Machine-learning estimates for real and hypothetical materials

Calculations on the (110) surface of Cu4Ge5Se8 in I-4 with ML-DFT (r2SCAN) yield a valence band maximum below the vacuum level of 5.06 eV.

With ML-r2SCAN+U, we obtain for the (100) surface of Ni3(NO4)2 in P21/c a valence band maximum below the vacuum level of 7.34 eV.

Calculations on the (001) face of monoclinic Mg(ScF4)2 in No. 12 with ML-r2SCAN+rVV10 yield a valence band maximum below the vacuum level of 9.82 eV.

With ML-r2SCAN+rVV10, we obtain for the (010) face of orthorhombic copper magnesium tin selenide (Cu2MgSnSe4) in No. 31 a valence band maximum below the vacuum level of 5.12 eV.